Surrogate-model predictions

| crystal | method | remark | result |
|---|---|---|---|
| Ce (001) deposited on rock salt-type VN (110) | surrogate r2SCAN+rVV10 | this method has passed no lab check, and failed one on pairs that react | interface separation energy 3.68 J/m^2 |
| Fm-3m KCl(100) on P3m1 CuScS2(11-20) | surrogate r2SCAN+rVV10 | - | work of separation per unit area 0.58 J/m^2 |
| TiSi2 (111) (Fddd) on orthorhombic BaPd (111) | surrogate r2SCAN+rVV10 | - | work of separation per unit area 1.97 J/m^2 |
| hexagonal CuS (0001) on tetragonal TiGa3 (101) | surrogate r2SCAN+rVV10 | - | work of separation per unit area 1.86 J/m^2 |